Machine-learning estimates, not calculations

{"compound": "I4/m Ti5Te4(110) on I4/mmm TiAl3(112)", "method": "surrogate r2SCAN+rVV10", "work of interfacial separation [J/m²]": 1.4}
{"compound": "film of Zr(0001) on tetragonal zirconia-type ZrO₂(101)", "method": "surrogate r2SCAN+rVV10", "remark": "this method failed a lab check: a work of adhesion's change between two substrates", "work of separation (WoS) [J/m²]": 2.23}
{"compound": "hexagonal WN(0001) on top of orthorhombic SiSe₂(100)", "method": "surrogate r2SCAN+rVV10", "remark": "this method failed a lab check: work of separation", "work of interfacial separation [J/m²]": 2.32}
{"compound": "Pm-3m SrZrO3(110) on I-4 ZnAl2Te4(100)", "method": "surrogate r2SCAN+rVV10", "work of interfacial separation [J/m²]": 0.29}
{"compound": "hexagonal Cd(0001) on top of orthorhombic Sr₂SnS₄(100)", "method": "surrogate r2SCAN+rVV10", "remark": "this method failed a lab check: work of separation", "work of interfacial separation [J/m²]": 0.49}
{"compound": "fcc Al(111) on top of hexagonal perovskite Ba₅Nb₄O₁₅(0001)", "method": "surrogate r2SCAN+rVV10", "remark": "this method failed a lab check: work of separation", "work of interfacial separation [J/m²]": 0.91}
{"compound": "P63/mmc Ti2InN(0001) on Pbcn BiVO4(010)", "method": "surrogate r2SCAN+rVV10", "remark": "this method failed a lab check: work of separation", "work of interfacial separation [J/m²]": 3.91}
{"compound": "monoclinic NbSb₂(001) on top of monoclinic Pd₇Se₂(001)", "method": "surrogate r2SCAN+rVV10", "work of interfacial separation [J/m²]": 3.1}
{"compound": "cubic MgPd(100) on top of tetragonal MnF₂(100)", "method": "surrogate r2SCAN+rVV10", "remark": "this method failed a lab check: work of separation", "work of interfacial separation [J/m²]": 1.28}
{"compound": "fcc Pt(111) on top of chalcopyrite CaGeN₂(100)", "method": "surrogate r2SCAN+rVV10", "remark": "this method failed a lab check: work of separation", "work of interfacial separation [J/m²]": 2.81}
{"compound": "cubic LaMg(110) on top of bcc Ta(100)", "method": "surrogate r2SCAN+rVV10", "work of interfacial separation [J/m²]": 2.79}
{"compound": "tetragonal Ni₂B(211) on top of tetragonal Ba₂ZnN₂(110)", "method": "surrogate r2SCAN+rVV10", "remark": "this method failed a lab check: work of separation", "work of interfacial separation [J/m²]": 1.88}